stack of two Fe5AlI2 monolayers | ML-r2SCAN+rVV10 (remark: this method failed a lab check) | work of separation: 0.341 J/m²
amorphous Nb69Ta31 oxide | ML-r2SCAN with HSE06's shift (remark: a learned potential made the glass; this method failed a lab check) | estimated Tauc gap: 4.21 eV
BaTi(PaO4)2 in #2 | ML-HSE06 | estimated band gap: 4.51 eV
S19Au5 in P4/mmm | ML-r2SCAN | shear modulus: 9.5 GPa
amorphous cobalt-niobium-boron (67 at.% Co, 2 at.% Nb and 31 at.% B) | ML-r2SCAN (remark: a learned potential made the glass) | density: 8.09 g/cm³
LaRh2/Ge(110) metal-semiconductor junction | ML-r2SCAN | interface energy: -0.31 J/m²
Tb5Sb6 in #12 | ML-r2SCAN+rVV10 (remark: 4f levels left out) | estimated band gap: 0.00 eV
RhGa on AlAs(001) | ML-r2SCAN | interface energy: 0.89 J/m²